Estimates, from a fitted model

# ML-estimated direct band gap [eV]; ML-estimated band gap [electron volts]; ML-estimated melting point [K]; ML-estimated bulk modulus B [GPa]
BeB2O4: 9.58 9.47 1534 209
HfS1.9Se0.1: 2.24 1.82 1718 39.1
BiSeBr0.5Cl0.5 (space group Pnma, No. 62): 1.67 1.52 781 27.6
Ca9Ag8Sn6HgS26: 2.50 2.28 1172 51
In0.94Ga0.06N: 1.35 1.04 1623 133
Si0.046Ge0.8505In0.0945Sn0.009: 0.71 0.64 797 70
Ag2Al2SeS3: 3.10 3.06 1287 66
KCrTe2: 1.26 0.81 1201 35.9
ZnAl0.34Ga1.66O4: 5.29 4.80 1989 198
Tl0.85Ag0.15In5S8: 2.52 2.02 1161 51
In4Ge3O12: 4.17 3.91 1804 151
NaSm2Se6: 1.45 1.18 1308 43.9
FeSi4Bi4: 0.33 0.26 805 53
Sr0.27Ti0.995Mn0.005Cd0.73O3: 3.62 3.03 1761 187
Li2PdN2: 2.05 1.17 1142 87
AgErI4: 2.97 3.10 878 17.0
Cd0.97Ni0.03S: 2.45 2.47 1598 61
Ga2YbP2 (space group P-3m1, No. 164): 1.09 0.81 1478 80
Ta0.11Hf0.5N0.5O1.89 (space group P2_1/c, No. 14): 3.58 3.24 1404 71
CaN1.6P0.4: 3.88 3.47 1933 123
Mn6V2Bi3P5O28: 2.23 2.15 1271 89
CsHSe: 3.71 3.66 604 13.0
Si0.91Sn0.09S: 1.89 1.69 1041 31.0
Ge3H9N: 4.94 4.77 319 9.9
Ge0.1Sn0.9Se: 0.93 0.84 931 34.4
TbP2O4: 5.59 5.02 1311 69
Ge0.23Mn0.77S: 1.94 2.12 1349 58
NdYTe3: 0.84 0.85 1746 52